Approximate values: calculated results with some random noise added.

The approximate r2SCAN meta-GGA number for the upper bound on the 3D migration barrier of palladium diffusing interstitially in lithium tantalate (R3c, rhombohedral, q = 0) (remark: In r2SCAN a form with the displaced host atom further from the guest, or the host further rearranged, lies up to 0.4 eV below the lowest compact form) is about 0.90 eV.
Applied to Pt3Sn(111) on CdF2(111) (fluorite structure), approximate r2SCAN+rVV10 with HSE06 band edges gives the n-type barrier height as 0.9 eV.
The approximate HSE06 + SOC value of the conduction band offset of ZnSe<sub>0.8125</sub>Te<sub>0.1875</sub> with respect to Zn<sub>0.5625</sub>Cd<sub>0.0625</sub>Mg<sub>0.375</sub>S for the Zn<sub>0.5625</sub>Cd<sub>0.0625</sub>Mg<sub>0.375</sub>S/ZnTe<sub>0.1875</sub>Se<sub>0.8125</sub> interface grown on GaAs(110) is about 0.2 eV.
The approximate r2SCAN+rVV10 with HSE06 band edges result for the p-type barrier height of the cubic TbMg (100)/orthorhombic PbZrO<sub>3</sub> (001) interface (remark: this method failed a lab check: a barrier's change between two metals on one substrate; 4f levels left out) is 3.9 eV.
In the case of cobalt diffusing interstitially in zirconium dioxide (P2<sub>1</sub>/c, monoclinic, q = +2, unpaired electrons: 1) (remark: If the spin changes on the way, to 3 unpaired electrons, the barrier in r2SCAN could be as low as 2.90 eV; If the spin changes on the way, to 3 unpaired electrons, the barrier in HSE06 could be as low as 2.59 eV), the E<sub>mig</sub> along [1 0 1] from approximate HSE06 hybrid DFT is 3.44 eV.
Property: donor level (1+/0) above E<sub>v</sub>; system: the Cl<sub>C</sub>-As<sub>Si</sub> complex in 4H-silicon carbide; approximate r2SCAN meta-GGA value: 2.4 eV.
For InGaAs<sub>2</sub> (001) with an ErBi overlayer (remark: this method failed its lab check; 4f levels left out), the n-type barrier height at the approximate r2SCAN with HSE06 band edges level of theory is -0.7 eV.
Next is the Sb<sub>Si</sub>-C<sub>Si</sub> complex in silicon, where approximate HSE06 hybrid DFT puts the binding energy of the complex for n-type limit, E<sub>F</sub> = E<sub>c</sub> (energy released on pairing) at -0.17 eV.
